Machine-learning estimates, not calculations

According to ML-predicted HSE06, Lu substituting for Ga next to Cl on the O sublattice in β-Ga2O3 has a binding energy with the Fermi level at the conduction band's bottom of -0.18 eV.

According to ML-estimated HSE06, Ga on C's site next to Sn on C's site in C (space group Fd-3m) has a complex binding energy, Ga_C(0) + Sn_C(0) → Ga_C–Sn_C(0) of 0.13 eV.

At the surrogate HSE06 level, the Co interstitial directly beside the N_i defect in zinc-blende GaP shows a binding energy of the 0 complex of 1.21 eV.

At the surrogate HSE06 level, a Fe atom occupying an Al site paired with Ga substituting for Al in wurtzite AlN shows a reaction energy gain for Fe_Al(+1) + Ga_Al(0) → Fe_Al–Ga_Al(+1) of 0 eV.

According to ML-HSE06, Bi on Si's site next to interstitial Mn in diamond cubic Si has a binding energy (positive if they attract) (Fermi level at the valence band's top) of -0.57 eV.

At the surrogate HSE06 level, the Ga_Zr substitutional defect and one B atom in place of a host Zr atom on neighbouring sites in monoclinic ZrO2 shows a fixed-charge binding energy for B_Zr(0) + Ga_Zr(0) → B_Zr–Ga_Zr(0) of 1.34 eV.

According to ML-estimated HSE06, the In_Ga-C_i complex in wurtzite GaN has a binding energy of the pair in charge state +1 of 0.02 eV.

According to ML-HSE06, a Ge_Hf substitution paired with a C interstitial in Hf0.5Zr0.5O2 in hafnia's polar orthorhombic form, with Hf and Zr in alternate (001) planes has a E_B (neutral) of 1.32 eV.

According to ML-HSE06, the nearest-neighbour configuration of Cl substituting for O and Hf at a site normally held by In in bixbyite In2O3 has a binding energy (positive if they attract) (Cl_O(+1) + Hf_In(+1) → Cl_O–Hf_In(+2)) of -0.63 eV.

At the estimated HSE06 level, a complex of C replacing a N atom and In substituting for B in cubic BN shows a binding energy (positive if they attract) (Fermi level at mid-gap) of -0.27 eV.

According to ML-predicted HSE06, a complex of one Ag atom in place of a host La atom and Be at an interstitial site at nearest-neighbour separation in hexagonal La2O3 (space group P-3m1) has a pair binding energy at total charge +2 of 0.77 eV.

At the ML-HSE06 level, the Ta_Hf-Te_O complex in monoclinic HfO2 shows an energy lowering upon pairing, Ta_Hf(+1) + Te_O(+4) → Ta_Hf–Te_O(+5) of -0.59 eV.

According to surrogate HSE06, Ge on Y's site next to interstitial Ni in bixbyite Y2O3 has a binding energy of the complex formed via Ge_Y(-3) + Ni_i(0) → Ge_Y–Ni_i(-3) of 1.48 eV.

At the estimated HSE06 level, C at a site normally held by O and a single Sn atom replacing Al side by side in α-Al2O3 shows a charge-conserving binding energy for C_O(+2) + Sn_Al(+1) → C_O–Sn_Al(+3) of 0.12 eV.

According to ML-HSE06, one Fe atom in an interstitial position immediately neighbouring Y substituting for Zn in wurtzite ZnO has a binding energy (positive if they attract) (Fermi level at the valence band's top) of -1.34 eV.

According to ML-predicted HSE06, Be on Ge's site next to Nb on Ge's site in quartz-type GeO2 has a complex binding energy for total charge -1 of 1.99 eV.

According to surrogate HSE06, the Ga_i defect immediately neighbouring the O_i defect in InGaZnO4 (space group P2/m) (an ordered alloy) has a binding energy at E_F = the conduction band's bottom of 2.35 eV.

According to surrogate HSE06, Be on Si's site next to interstitial Be in alpha-quartz SiO2 (space group P3221) has a binding energy (Fermi level at mid-gap) of 4.61 eV.

According to ML-estimated HSE06, Be on Si's site next to a vacancy of O in zircon-type ZrSiO4 has a pair binding energy at total charge -2 of 0.2 eV.

According to ML-HSE06, the F_P substitutional defect next to the O_P substitutional defect in zinc-blende InP has a binding energy for all-neutral constituents of 0.73 eV.

According to ML-estimated HSE06, one S atom in place of a host Si atom with a single As atom replacing Si as its nearest neighbour in 4H-SiC (space group P63mc) has a binding energy for As_Si(+1) + S_Si(+2) → As_Si–S_Si(+3) of -0.97 eV.

According to ML-predicted HSE06, an extra, interstitial Li atom beside Sn on the Ge site in zinc-blende SiGe (an ordered alloy) has a binding energy (positive if they attract) (Sn_Ge(0) + Li_i(+1) → Sn_Ge–Li_i(+1)) of 0.09 eV.

According to surrogate HSE06, Si on the Ga site paired with a Ta atom occupying an In site in In0.5Ga0.5As, with In and Ga in alternate (001) planes (the real alloy is mostly random) has a binding energy evaluated at the valence band's top of -0.56 eV.

According to estimated HSE06, Cl on O's site next to N on O's site in Cu2O (space group Pn-3m) has a binding energy (positive if they attract) (Cl_O(-1) + N_O(-1) → Cl_O–N_O(-2)) of -0.34 eV.

According to surrogate HSE06, S at a W site next to an O interstitial in 2H-WS2 (space group P63/mmc) has a binding energy (positive if they attract) (S_W(-1) + O_i(0) → S_W–O_i(-1)) of 0.6 eV.

At the ML-estimated HSE06 level, Ge on Ga's site next to interstitial O in ZB GaAs shows a defect-pair binding energy for Ge_Ga(+1) + O_i(0) → Ge_Ga–O_i(+1) of 0.08 eV.

At the ML-predicted HSE06 level, the Sn_Mg-Te_O pair in MgO (space group Fm-3m) shows a reaction energy gain for Sn_Mg(-1) + Te_O(0) + e⁻ → Sn_Mg–Te_O(-2) of 0.71 eV.

At the ML-HSE06 level, As substituting for O paired with a Mn atom at an interstitial site in rutile SnO2 (space group P42/mnm) shows a fixed-charge binding energy (q = +8) of -2.86 eV.

According to ML-HSE06, interstitial Li and an extra N atom between lattice sites side by side in diamond-cubic Ge has a binding energy associated with Li_i(+1) + N_i(-1) → Li_i–N_i(0) of 1.05 eV.

According to ML-estimated HSE06, substitutional phosphorus on the oxygen sublattice paired with tungsten replacing a silicon atom in orthorhombic Si2N2O has a binding energy of the complex formed via P_O(-1) + W_Si(+1) → P_O–W_Si(0) of 1.98 eV.

At the ML-HSE06 level, the P-on-Cd substitution next to the Mn_i defect in zinc-blende CdTe shows a charge-neutral pair binding energy of 1.18 eV.

At the ML-HSE06 level, a nearest-neighbor pair of Te on the As site and Si on the As site in cubic BAs (space group F-43m) shows a pair binding energy at total charge 0 of 0.36 eV.